| Compound | Space group | Functional | Bulk resistivity at room temperature [micro-ohm cm] |
|---|---|---|---|
| LaY2Mn4Sn8 | P1 | ML-r²SCAN | 115 |